Machine-learning estimates, not calculations

We ran estimated r2SCAN on La on the Si site paired with a Si vacancy, q = +3 in SiC (4H) and found that its migration enthalpy is 4.97 eV. When P substituting for Hf next to a Sr_Hf substitution in monoclinic HfO2 (P21/c) is calculated with ML-estimated HSE06 (remark: shallow levels aren't counted), the -1/-3 thermodynamic level (from VBM) is 4.56 eV. We ran ML-HSE06 on a nearest-neighbor pair of an extra, interstitial oxygen atom and a chlorine atom occupying an oxygen site in α-Al2O3 (remark: shallow levels aren't counted) and found that its ε(+1/-1) − E_V is 3.68 eV. When Ag on the Ga sublattice next to P on the Ga sublattice in zinc-blende GaAs is calculated with surrogate HSE06, the binding energy (positive if they attract) (between neutral defects) is 2.23 eV.